Machine-learning estimates for known or invented materials

Calculations on W3Mn on amorphous ZrO2 with ML-r2SCAN (remark: a learned potential made the glass; this method failed a lab check) yield a WF_eff of 4.07 eV.